amorphous Sc₀.₈Ti₀.₂O₁.₆ on top of single-layer MoSe₂ was studied in ML-r2SCAN with hybrid band edges (remark: a learned potential made the glass; this method failed a lab check), where its electron barrier equals 1.79 eV.

Within ML-r²SCAN, amorphous SiO2/HfO2 with an oxide layer of 75% Te and 25% Po (remark: a learned potential made the glass; this method failed a lab check; the HfO2 is largely crystalline) is found to have a threshold shift of -0.955 V.

BiP₃Pb₃Se₁₂ (space group Cc) was studied in ML-HSE06, where its estimated band gap equals 2.04 eV.

amorphous Si₁₉.₅B₁₄.₄Al₂.₂O₆₃.₉ was studied in ML-r²SCAN (remark: a learned potential made the glass), where its static dielectric constant equals 3.72.